{"formula": "ordered RbGa0.5Al0.5Sn2", "sg": "P21", "case": "Sr_{Rb} center", "xc": "ML-r2SCAN+rVV10 with HSE06 band edges", "remark": "further charges may be stable", "trap level Et − Ev (0/-) [eV]": 0.8}
{"formula": "KLaW2O8", "sg": "C2/c", "xc": "ML-r2SCAN", "effective mass (holes) [m_0]": 5}
{"formula": "Pt (111) bonded to rock salt-type HfN (110)", "xc": "ML-r2SCAN+rVV10", "remark": "this method failed a lab check", "work of separation [J/m2]": 4.6}
{"formula": "BiYO3", "sg": "R3m", "xc": "ML-r2SCAN+D4", "compression modulus [GPa]": 65}
{"formula": "largely disordered CdHf/amorphous HfO2 interface", "xc": "ML-r2SCAN", "remark": "a learned potential made the glass", "rigid work of separation [J/m2]": 2.9}
{"formula": "Au (111)/BaO2 (001)", "xc": "ML-r2SCAN+rVV10 with HSE06 band edges", "remark": "this method failed a lab check", "n-SBH [eV]": 2.5}
{"formula": "Zn4Ta5Hf5C4N2", "sg": "P21/c", "xc": "ML-rev-vdW-DF2", "predicted VBM–CBM gap [eV]": 0.0}
{"formula": "Ba2MgWO6 (111)/Si3Ge (112) [diamond structure (110)] interface", "xc": "ML-r2SCAN+rVV10 with HSE06 band edges", "valence band offset of the film with respect to the substrate [eV]": -2.5}
{"formula": "Nb7BC7Se8S", "sg": "P-3", "xc": "ML-HSE06", "predicted VBM–CBM gap [eV]": 0.0}
{"formula": "BaPt2Zn4", "sg": "P42/mnm", "case": "(211) surface", "xc": "ML-r2SCAN", "E_vac − EF [eV]": 3.4}
{"formula": "LaZn (110)/rhombohedral Al2O3 (0001)", "xc": "ML-r2SCAN+rVV10 with HSE06 band edges", "remark": "this method failed a lab check", "n-SBH [eV]": 3.0}
{"formula": "pyrite-type GeO2 (110) surface", "xc": "ML-r2SCAN+rVV10", "surface energy γ [J/m2]": 1.4}
{"formula": "amorphous S60Sb18Si22", "xc": "ML-HSE06", "remark": "a learned potential made the glass", "predicted band gap excluding tail states [eV]": 2.8}
{"formula": "MnCs2Po2 (123) surface", "sg": "Ibam", "xc": "ML-r2SCAN+rVV10", "ionization potential [eV]": 3.1}
{"formula": "AgGeSb", "sg": "Pnma", "case": "v_{Ag}× center, Ag-rich limit", "xc": "ML-r2SCAN", "defect formation energy [eV]": 0.3}
{"formula": "Au2Ga contact to β-Ga2O3 (001)", "xc": "ML-r2SCAN", "interface energy E_int [J/m2]": 0.9}
{"formula": "At2Sr2Se3", "sg": "I213", "xc": "ML-r2SCAN+rVV10", "compression modulus [GPa]": 23}
{"formula": "NiRb (001) surface", "sg": "I4/mcm", "xc": "ML-r2SCAN", "E_vac − EF [eV]": 2.1}
{"formula": "MnCoYBaO5", "sg": "P4mm", "case": "v_{O}× center, O-rich limit", "xc": "ML-r2SCAN", "defect formation energy [eV]": 3.5}
{"formula": "P61 In2Se3(10-10) on P-3m1 CaMg2N2(0001)", "xc": "ML-r2SCAN+rVV10 with HSE06 band edges", "valence band offset of the film with respect to the substrate [eV]": -0.8}
{"formula": "ScCoSr3O6", "sg": "R-3c", "xc": "ML-r2SCAN+U", "modulus of rigidity [GPa]": 81}
{"formula": "P3O7", "sg": "Pnma", "case": "(101) surface", "xc": "an ML model of the study of adsorption in HSE06+D4 (starting from r2SCAN's structures)", "COOH adsorption energy (HSE06+D4) [eV]": -0.4}
{"formula": "ordered Rb2Mg0.75Zn0.25F4", "sg": "Pc", "xc": "ML-r2SCAN", "effective mass (holes) [m_0]": 22}
{"formula": "amorphous Ge40Mg17S43", "xc": "ML-r2SCAN with HSE06's shift", "remark": "a learned potential made the glass; this method failed a lab check", "predicted Tauc band gap [eV]": 1.3}